1. InₓGa₁₋ₓAs (x = 0.3125)/AlAs heterojunction grown on In₀.₅Ga₀.₅As(001): ML-HSE06 + spin-orbit coupling (remark: this method failed a lab check) electron barrier from the first layer into the second 0.6 eV
2. Rh(111)/Zr-terminated Zr₂SnC(0001) (211 MAX type) interface: ML-r2SCAN+rVV10 (remark: this method failed a lab check) work of separation 5.6 J/m²
3. AlAs₁₋ₓPₓ (x = 0.25)/AlAs heterojunction grown on Al₀.₉₃₇₅Ga₀.₀₆₂₅As₀.₃₁₂₅P₀.₆₈₇₅(001): ML-HSE06 + spin-orbit coupling (remark: this method failed a lab check) hole barrier from the first layer into the second -0.1 eV
4. In2GaAlSiTe4 in P1, temperature: 300: ML-r2SCAN+rVV10 mean lattice thermal conductivity with one isotope of each element at 300 K by the Boltzmann equation in r2SCAN 5 W/(m K)
5. amorphous Co65Ni13B13Bi9: ML-r2SCAN meta-GGA (remark: a learned potential made the glass) formation energy 0.1 eV/atom
6. SrZrₓHf₁₋ₓO₃ (x = 0.25)/CaZrₓSn₁₋ₓO₃ (x = 0.25) heterojunction grown on SrHf₀.₂₅Ti₀.₇₅O₃(001): an ML model of a dielectric-dependent hybrid + spin-orbit coupling (remark: this method failed a lab check) hole barrier from the first layer into the second 0.2 eV
7. Pt₆Si₅(001) (P2₁/m) contact to CaCl₂(100) (Pnnm), fit 4: ML-r2SCAN+rVV10 with HSE06 band edges (remark: this method failed a lab check) electron barrier 3.4 eV
8. Na₂Ag₃F₈ in P1̄, No. 2: ML-r2SCAN meta-GGA (remark: without LO-TO splitting) highest zone-center phonon 458 cm-1